Output of a DFT surrogate (not simulated directly)

| compound | theory | remark | W_sep [J/m²] |
|---|---|---|---|
| I4/mmm Sr2ZnN2(001) on I-42m Cu2HgGeS4(001) | ML-r2SCAN+rVV10 | this method failed a lab check | 1.17 |
| cubic Si(111) on top of cubic RbAu(110) | ML-r2SCAN+rVV10 | this method failed a lab check | 1.37 |
| α-Co2Si(001) on top of rhombohedral LaSb5O12(10-14) | ML-r2SCAN+rVV10 | this method failed a lab check | 1.95 |
| body-centered cubic Na(110) on top of cubic ZrO2(111), fit 2 | ML-r2SCAN+rVV10 | this method failed a lab check | 0.50 |
| cubic ScSe(100) on top of cubic BaO(100) | ML-r2SCAN+rVV10 | this method failed a lab check | 0.86 |
| orthorhombic inverse perovskite Sr3SiO(001) on top of hexagonal CdSe(11-20) | ML-r2SCAN+rVV10 | this method failed a lab check | 1.27 |
| F-43m AlSb(111)A on Cm ScAl3N4(010) [wurtzite (11-20)] | ML-r2SCAN+rVV10 | this method failed a lab check | 1.40 |
| α-CaF2(110) on top of hexagonal GaSb(10-10) | ML-r2SCAN+rVV10 | this method failed a lab check | 0.39 |